These calculated values have been blurred a little, so none is exact.

Within the approximate r2SCAN approximation, the ΔE_seg (Si₀.₂₅Ge₀.₇₅ bulk → interface) for S substituting for Ge or Si at the interface of Ge grown on Si₀.₂₅Ge₀.₇₅(001) (1.59×10¹⁴ cm⁻²) (remark: the alloy is an ordered stand-in) takes the value about 0.02 eV.
In this work, the segregation energy per defect for a Σ = 5 (310) boundary in molybdenum containing sulfur in interstitial void 1 at the approximate LDA (Quantum ESPRESSO, on a learned potential's structure) level is about -2.7 eV.
We report the approximate r²SCAN+rVV10 work of separation (WoS) for Pa3̄ RuTe₂(100) covered by Fm3̄m PbSe(100) as 0.9 J/m^2.
Estimated metastable E_CBM - E(3-/4-) for the Ti–vacancy complex (TiHf–VHf) in hafnon (hafnium(IV) silicate) (remark: Ti_Hf–v_Hf(-4) may not be converged) (approximate HSE06): 4.8 eV.
The value we adopt for the approximate r2SCAN peak energy of the highest guest-atom jump of diffusion of the Si_Ti-V_Ti complex in titanium(III) nitride (TiN) (remark: The lowest form has the vacancy as far from the guest as the definition allows, so they may repel, and be kept together only by the definition) is 1.9 eV.
With the approximate r2SCAN functional, the metastable E(+/0) - E_VBM for the O–H complex (O_P–Hᵢ) in gallium monophosphide (GaP) works out to 0.06 eV.
The approximate r2SCAN impurity transfer energy from bulk GaN to bulk AlN for interstitial H at the AlN/GaN(0001) interface (2.85×10¹⁴ cm⁻²) is -0.1 eV.
If you need the association energy (E_F at the VBM, energy released on pairing) for the Pt–C complex (Pt_Si–Cᵢ) in elemental silicon (Si) (remark: Pt_Si–C_i can rearrange into a lower defect), approximate HSE06 gives about 1.31 eV.
If you need the E(+/0) - E_VBM for the Be–F complex (BeGa–FO) in beta-gallium sesquioxide, approximate HSE06 gives 0.95 eV.
In approximate r2SCAN, the energy barrier for three-dimensional migration associated with S migration by the interstitial mechanism in Y3Al5O12 (Ia-3d, garnet, charge +2) is about 0.99 eV.
The short answer is that the approximate HSE06 + SOC CBO (second layer − the first layer) for InAs0.4375P0.5625/Al0.6875Ga0.3125Sb on GaSb(001) is about 0.98 eV.
The approximate HSE06 E(2+/0) - E_VBM for the Ge–Sn complex (GeGa–SnGa) in beta-gallium sesquioxide (remark: at or just beyond a band edge in HSE06) is 4.3 eV.
This section concerns the As–F complex (AsGe–FO) in tetragonal germanium(IV) oxide, whose minimum energy found with respect to the nearest pair for charge +2 and defect–defect distance 4.41 Å in approximate r2SCAN is -0.6 eV.
Here the solute segregation energy at the strongest trapping site for Mg in Ti at 900 K is given by approximate r2SCAN as -0.23 eV.
Result for tantalum containing dissolved barium at 700 kelvin, approximate r2SCAN level, solute segregation energy at the strongest trapping site: -1.83 eV.
Applied to Ga on Al's site next to interstitial H in theta-Al2O3 (C2/m), approximate HSE06 gives the E(+/-) - E_VBM as 4.59 eV.
